* amorphous Nb85Ti15: ML-DFT-r2SCAN (remark: a learned potential made the glass; the modulus is about 15% above a fully relaxed glass's) Young's modulus (Y) 92 GPa
* Al19.3Hf11.1Ta5.3O64.3 glass: ML-r2SCAN+rVV10 (remark: a learned potential made the glass) Young's modulus (Y) 145 GPa
* Zn20.4Ta10.4In9.2O60.1 glass: ML-r2SCAN+rVV10 (remark: a learned potential made the glass) Young's modulus (Y) 98 GPa
* Ti16.6Zr10.7La7.3O65.5 glass: ML-r2SCAN+rVV10 (remark: a learned potential made the glass) Young's modulus (Y) 115 GPa
* Si30.8Ba2.2B2.2Al1.9O49.1N13.8 glass: ML-r2SCAN+rVV10 (remark: a learned potential made the glass) Young's modulus (Y) 86 GPa
* ITZO glass (Zn:In:Sn = 44:32:24): ML-r2SCAN+rVV10 (remark: a learned potential made the glass) Young's modulus (Y) 108 GPa
* amorphous Zr70Sr26Sc4 oxynitride with 20% N: ML-r2SCAN+rVV10 (remark: a learned potential made the glass) Young's modulus (Y) 107 GPa
* amorphous In63Sn26Zn11 oxide: ML-r2SCAN+rVV10 (remark: a learned potential made the glass) Young's modulus (Y) 112 GPa
* amorphous Ge16P25In6Se53: ML-r2SCAN+rVV10 (remark: a learned potential made the glass) Young's modulus (Y) 21.3 GPa
* non-crystalline cobalt-lead-boron (68 at.% Co, 9 at.% Pb and 23 at.% B): ML-DFT-r2SCAN (remark: a learned potential made the glass; the modulus is about 15% above a fully relaxed glass's) Young's modulus (Y) 132 GPa
* non-crystalline Hf3Y: ML-DFT-r2SCAN (remark: a learned potential made the glass; the modulus is about 15% above a fully relaxed glass's) Young's modulus (Y) 67 GPa
* amorphous Si43H36N21 at 2.464 g/cm³: ML-r2SCAN+rVV10 (remark: a learned potential made the glass) Young's modulus (Y) 128 GPa
* B0.735N0.265:H glass (2 at.% H, 2.219 g/cm3): ML-r2SCAN+rVV10 (remark: a learned potential made the glass) Young's modulus (Y) 249 GPa
* Si23.1B9Mg4O63.8 glass: ML-r2SCAN+rVV10 (remark: a learned potential made the glass) Young's modulus (Y) 57 GPa
* IGTO glass (In:Ga:Sn = 67:25:8): ML-r2SCAN+rVV10 (remark: a learned potential made the glass) Young's modulus (Y) 112 GPa
* non-crystalline cobalt-chromium-silicon-boron (62 at.% Co, 12 at.% Cr, 11 at.% Si and 15 at.% B): ML-DFT-r2SCAN (remark: a learned potential made the glass; the modulus is about 15% above a fully relaxed glass's) Young's modulus (Y) 177 GPa